The following values are all machine-learning estimates of the named functional's results, rather than calculations or measurements. Some random noise has been added.

The surrogate HSE06 neutral-pair binding energy (positive when the pair is more stable than its separate neutral parts) for a single F atom replacing Ge directly beside Ag on the Ge sublattice in SiGe is 1.8 eV.
According to surrogate r2SCAN, the segregation energy (final minus initial energy as the dopant leaves the semiconductor interior for the best interface site) for Al at an interstitial site at the junction of BaSi and Si(001) (remark: an idealized interface) equals -2.53 eV.
The table lists the surrogate HSE06 binding energy (energy released when two neutral defects form a neutral pair) for a pair of adjacent defects in SiGe (F-43m) comprising one vanadium atom in an interstitial position and substitutional Ag on the Ge site as about 2.27 eV.
The surrogate HSE06 functional places the neutral-pair binding energy for Zn at an interstitial site with the La_Ga substitutional defect as its nearest neighbour in GaN (P63mc) at 0.7 eV.
Q: What is the surrogate r2SCAN work of separation for bixbyite-type Sc2O3(110) covered first with 12.5 atoms of S per square nanometre and then with Zr(0001) (remark: not checked against measurements)? A: about 0.56 J/m².
Within surrogate r2SCAN, the interfacial segregation energy (energy at the preferred interface site, taking the semiconductor interior as zero) for one Nb atom in an interstitial position sitting between the V3Pd film and the Si(111) surface (remark: an idealized interface) comes to about -3.3 eV.
Based on surrogate HSE06, the total association energy (energy released when the vacancy and all dopants come together, all species neutral) for the dopant-decorated vacancy ZnSb3V in silicon is estimated at 6.4 eV.
Property: work of separation; system: the In(101)-on-CeO2(111) (fluorite structure) interface carrying 6.7e14 F atoms per square centimetre (remark: not checked against measurements); surrogate r2SCAN value: 1.32 J/m².
Q: What is the surrogate HSE06 complex binding energy (sum of the two neutral formation energies minus that of the neutral pair) for In on the Ge sublattice and the Fe-on-Si substitution in adjacent positions in the SiGe lattice? A: about 0.12 eV.
Using surrogate HSE06, we find that the interstitial-to-cluster binding energy for a single C interstitial held at a cluster of four N substituted next to a vacancy in Si (remark: all defects neutral) is 1.8 eV.
The relaxed work of separation that surrogate r2SCAN assigns to W(110) deposited over Si at 5.4 atoms per nm² on polar orthorhombic hafnia-type ZrO2(110) (remark: not checked against measurements) is 1.2 J/m².
With surrogate HSE06, the pair dissociation energy (energy needed to split the neutral pair into isolated neutral defects) for a single Co interstitial adjacent to one Si atom in place of a host Zr atom in HfZrO4 (Pc) is 2.8 eV.
Applied to Zn at an interstitial site as a nearest neighbour of the Hf_i defect in germanium (remark: all defects neutral), surrogate HSE06 gives the defect-pair binding energy as 1.03 eV.
Entry for an extra Zn atom between lattice sites at the buried interface of ErAs-covered SiGe(001) (remark: an idealized interface): surrogate r2SCAN segregation energy (final minus initial energy as the dopant leaves the semiconductor interior for the best interface site) = -3.5 eV.
The table lists the surrogate HSE06 neutral-pair binding energy (positive when the pair is more stable than its separate neutral parts) for a substitutional O atom paired with As substituting for C at nearest-neighbour distance in C (Fd-3m) as about 1.8 eV.
Here the binding energy (drop in energy from two distant neutral defects to one neutral pair) for the C-on-Si substitution immediately neighbouring Pt occupying one Si site in Si3N4 is given by surrogate HSE06 as 0.98 eV.
